To the reader: each result here is what a machine-learned model estimates the named functional would give, not a calculation or measurement. Some random noise has been added.

With the surrogate HSE functional, the pair binding energy (energy cost of separating the pair) for neutral pair from neutral constituents for Au on Si's site next to Y on Si's site in zinc-blende SiGe (F-43m, an ordered alloy) works out to 0.7 eV.
The pair binding energy (energy released on pairing) for neutral pair from neutral constituents that surrogate HSE assigns to the O_i-N_F complex in CaF2 (Fm-3m) is about 4.74 eV.
Entry for a vacancy decorated with two Se on adjacent substitutional sites in diamond-cubic germanium (Fd$\bar{3}$m) with the zirconium interstitial attached: surrogate HSE trap binding energy (last interstitial only, all species neutral, positive if trapped) = 2.6 eV.
Surrogate r²SCAN | the Zr0.6Tm0.4O1.54N0.17/Si(100) interface with the tungsten interstitial (remark: an idealized interface; a learned potential made the glass) | solute segregation energy (energy with the dopant at its preferred interface site less that with it in the semiconductor) | about -5.2 eV
Entry for MoSi-terminated Mo3Si(001) (A15 structure) covered first with 7.4 atoms/nm² of boron and then with Cu(111) (remark: not checked against measurements): surrogate r²SCAN work of separation (relaxed, with the impurity staying on whichever surface gives the lower energy) = 3.2 J m⁻².
Entry for the Al_i defect at the plane of contact between Pt (fcc) and Si(110) (remark: an idealized interface): surrogate r²SCAN bulk-to-interface transfer energy (dopant energy at the best interface site minus that in the semiconductor) = -2.1 eV.
Going by surrogate HSE, the binding energy (positive if they attract) (between neutral defects) for the Na–N complex (Na$_{\mathrm{Mo}}$–N$_{\mathrm{S}}$) in 2H-molybdenum disulfide (P6$_{3}$/mmc) should be 0.5 eV.
Evaluating the bulk-to-interface segregation energy for one aluminum atom in place of a host Si atom at the Yb/Si(100) interface (remark: an idealized interface) with surrogate r²SCAN gives -1.4 eV.
In surrogate HSE, the binding energy (positive if they attract) (between neutral defects) associated with a vacancy on the O sublattice adjacent to a Co interstitial defect in α-stannous oxide is 0.83 eV.
For the complex binding energy (isolated defects minus complex) for neutral pair from neutral constituents of the Ru–Pd complex (Ru_i–Pd_Si) in zinc-blende Si0.5Ge0.5 (F-43m, ordered mixed crystal), surrogate HSE yields about 1.80 eV.
As for the Ca(111)-on-TiSi(210) (FeB structure) interface carrying 1.3e15 aluminum atoms per square centimetre (remark: not checked against measurements), the relaxed film-substrate work of separation with surrogate r²SCAN comes out at 1.7 J m⁻².
Q: What is the surrogate HSE pairing energy for neutral defects (energy released on pairing) for a pair made of cobalt in an interstitial position and scandium in an interstitial position (Coᵢ–Scᵢ) in magnesium monoxide? A: 4.3 eV.
The bulk-to-interface segregation energy obtained with surrogate r²SCAN for a single zinc interstitial at the interface of Y0.8Al0.2O1.5 on Si(100) (remark: an idealized interface; a learned potential made the glass) is -0.96 eV.
We report the surrogate HSE complex binding energy for neutral pair from neutral constituents (isolated defects minus complex) for the Ru_i–O_i complex in monoclinic ZrO2 (#14) as 3.51 eV.
Within surrogate HSE, the binding energy (positive if they attract) (between neutral defects) for platinum at the silicon position complexed with chromium at the germanium position in zinc-blende SiGe (an ordered alloy) comes to about 0.7 eV.
In the surrogate r²SCAN description of Rh(001) bonded to Sc2O3(110) (bixbyite structure) with chlorine impurities at 2.9e14 cm⁻² in between (remark: not checked against measurements), the relaxed work of adhesion is 0.11 J m⁻².
Method: surrogate r²SCAN; property: interface segregation energy (lowest-energy interface site minus semiconductor bulk site); structure: Ru2Si on SiGe(100) with substitutional indium on the Si site at the interface (remark: an idealized interface); value: about -0.9 eV.
